Machine-learning estimates for possibly hypothetical materials (not calculations)

With ML-HSE06+SOC, we obtain for an In0.1875Ga0.8125As0.6875Sb0.3125/Al0.75Ga0.25As0.375Sb0.625 heterostructure, pseudomorphic on Hg0.625Mg0.375Se(110) (remark: this method failed a lab check) an electron barrier from the first layer into the second of 1.05 eV.
Calculations on a Ge0.9375Sn0.0625/Al0.3125Ga0.6875P heterostructure, pseudomorphic on GaAs(110) with ML-HSE06+SOC (remark: this method failed a lab check) yield an electron barrier from the first layer into the second of 0.17 eV.
With ML-HSE06+SOC, we obtain for GaP/In0.8125Ga0.1875As0.0625P0.9375 on GaAs0.375Sb0.625(001) (remark: this method failed a lab check) an electron barrier from the first layer into the second of 0.03 eV.
With ML-HSE06+SOC, we obtain for an In0.25Al0.1875Ga0.5625As/Al0.8125Ga0.1875As0.1875P0.8125 heterostructure, pseudomorphic on GaAs0.125P0.875(001) (remark: this method failed a lab check) an electron barrier from the first layer into the second of -0.22 eV.
With ML-HSE06+SOC, we obtain for In0.9375Ga0.0625As0.9375Sb0.0625/In0.9375Al0.0625As0.5P0.5 on InP(001) (remark: this method failed a lab check) an electron barrier from the first layer into the second of 0.32 eV.
Calculations on an In0.75Al0.1875Ga0.0625P/InAs heterostructure, pseudomorphic on InP(001) with ML-HSE06+SOC (remark: this method failed a lab check) yield an electron barrier from the first layer into the second of -0.73 eV.
Calculations on Cd0.25Zn0.75O/Mg0.0625Cd0.1875Zn0.75O on Cd0.0625Zn0.9375O(10−10) with ML-HSE06+SOC (remark: this method failed a lab check) yield an electron barrier from the first layer into the second of 0.18 eV.
Calculations on a CdS0.4375Se0.3125Te0.25/MgS heterostructure, pseudomorphic on In0.375Al0.625As(001) with ML-HSE06+SOC (remark: this method failed a lab check) yield an electron barrier from the first layer into the second of 1.36 eV.
Calculations on an In0.4375Al0.5625As0.625Sb0.375/CdSe heterostructure, pseudomorphic on GaAs(110) with ML-HSE06+SOC (remark: this method failed a lab check) yield an electron barrier from the first layer into the second of -0.60 eV.
Calculations on a Zn0.1875Mg0.8125Se/In0.625Ga0.375As0.9375P0.0625 heterostructure, pseudomorphic on InP(001) with ML-HSE06+SOC (remark: this method failed a lab check) yield an electron barrier from the first layer into the second of -0.99 eV.
Calculations on an In0.75Al0.25As0.8125P0.1875/Al0.375Ga0.625As heterostructure, pseudomorphic on GaAs(001) with ML-HSE06+SOC (remark: this method failed a lab check) yield an electron barrier from the first layer into the second of 0.48 eV.
With ML-HSE06+SOC, we obtain for In0.3125Ga0.6875As/Hg0.3125Zn0.6875Se on GaAs(001) (remark: this method failed a lab check) an electron barrier from the first layer into the second of -0.22 eV.
Calculations on an In0.5625Ga0.4375As0.875P0.125/Zn0.8125Mg0.1875Se0.8125Te0.1875 heterostructure, pseudomorphic on In0.75Ga0.25As(001) with ML-HSE06+SOC (remark: this method failed a lab check) yield an electron barrier from the first layer into the second of 0.71 eV.
With ML-HSE06+SOC, we obtain for In0.625Ga0.375As/In0.875Ga0.125As0.6875P0.3125 on InP(001) (remark: this method failed a lab check) an electron barrier from the first layer into the second of 0.07 eV.
Calculations on GaSb/In0.5Al0.5As on InP(001) with ML-HSE06+SOC (remark: this method failed a lab check) yield an electron barrier from the first layer into the second of -0.38 eV.
With ML-HSE06+SOC, we obtain for a Zn0.5625Cd0.4375Se/GaAs0.625Sb0.375 heterostructure, pseudomorphic on Zn0.4375Cd0.5625Se(001) (remark: this method failed a lab check) an electron barrier from the first layer into the second of 0.10 eV.